Note: every value here is a machine-learned estimate of the named method's result; none was calculated or measured. Some random noise has been added.

At the ML-predicted r²SCAN level, the segregation energy (best interface site versus semiconductor bulk, negative values favour pile-up) for the Cu/Si(110) heterointerface hosting an interstitial N atom (remark: an idealized interface) is about -1.2 eV.
If ML-predicted HSE06 is used for germanium-site lithium paired with germanium-site bismuth in zinc blende SiGe (F-43m, ordered alloy structure), the resulting complex binding energy (neutral defects, positive means attraction) is 2.3 eV.
In the case of Be occupying one Si site at the interface of Si(001) with an overlayer of LaPd3 (relaxed from COD 1523422) (remark: an idealized interface), the minimum segregation energy (interface minus semiconductor interior, at the most favourable site) from ML-predicted r²SCAN is -2.2 eV.
In this work, the interface segregation energy for the Mo interstitial at the Si(001) face beneath a layer of Zr3In (remark: an idealized interface) at the ML-predicted r²SCAN level is -2.43 eV.
Density functional theory with ML-predicted r²SCAN puts the segregation energy per dopant atom for a single Ge atom replacing Si placed at the Zr2Si (relaxed from COD 2310931)-on-Si(111) interface (remark: an idealized interface) at -0.1 eV.
Turning to a single C interstitial at the plane of contact between Sc3Si5 and Si(001) (remark: an idealized interface), the ML-predicted r²SCAN interfacial segregation energy (energy at the preferred interface site, taking the semiconductor interior as zero) amounts to -2.5 eV.
The ML-predicted r²SCAN relaxed separation work (lower of the values for leaving the impurity on the film or on the substrate) for Cr(110) bonded to ZrN(110) with a sheet density of 7.9e14 Si atoms per cm² in between (remark: not checked against measurements) is 3.1 J m-2.
[ML-predicted HSE06] The association energy for neutral pair from neutral constituents (> 0 is attractive) for Na incorporated on the N sublattice complexed with Re incorporated on the Si sublattice (NaN–ReSi) in sinoite (Si2N2O) is about 2.0 eV.
With exchange and correlation described by ML-predicted HSE06, the binding energy (positive if they attract) (between neutral defects) for Re on Zn's site next to interstitial Ni in wurtzite ZnO (P63mc) is about 0.8 eV.
According to ML-predicted HSE06, the pair binding energy (isolated defects minus complex) for neutral pair from neutral constituents for a complex of Cu at an interstitial site and Br at the As position in cubic GaAs equals about 0.1 eV.
Entry for a vacancy decorated with one Se and three Al on adjacent substitutional sites in α-germanium (remark: all defects neutral): ML-predicted HSE06 overall binding energy = 3.8 eV.
Next is Zn at a site normally held by Ge at the Ru2Si/Ge(111) interface (remark: an idealized interface), where ML-predicted r²SCAN puts the dopant segregation energy at -0.9 eV.
ML-predicted r²SCAN+rVV10 | the Sr(001)-on-TiC(001) interface carrying C impurities at 1.3e15 cm⁻² (remark: this method has passed no lab check, and failed one on pairs that react) | relaxed separation energy per unit area | 1.07 J m-2
For a system consisting of an extra Mn atom between lattice sites trapped by a dopant-vacancy complex of composition Te4V in diamond cubic Si (Fd-3m) (remark: all defects neutral), the ML-predicted HSE06 binding energy of the added interstitial is about 0.5 eV.
With ML-predicted HSE06, the pairing energy for neutral pair from neutral constituents (energy cost of separating the pair) for an interstitial Cu atom adjacent to an interstitial Li atom in Si is 0.9 eV.
The ML-predicted HSE06 association energy (neutral pair from neutral constituents, energy released on pairing) for a complex of As replacing N and Ni in an interstitial position (As<sub>N</sub>–Ni<sub>i</sub>) in h-boron nitride (P6<sub>3</sub>/mmc, No. 194) is about 1.1 eV.
